{"formula": "trigonal Ag2TiSrGe2", "sg": "P-3m1, trigonal", "xc": "ML-r2SCAN meta-GGA", "ratio of absorption cross-section to particle volume for a small sphere suspended in water at wavelengths of 400 to 700 nm [μm²/μm³]": 14}
{"formula": "orthorhombic Au3Ru2Ir4MgLa13", "sg": "Cmc21, orthorhombic", "xc": "ML-r2SCAN meta-GGA", "ratio of absorption cross-section to particle volume for a small sphere suspended in water at wavelengths of 400 to 700 nm [μm²/μm³]": 17}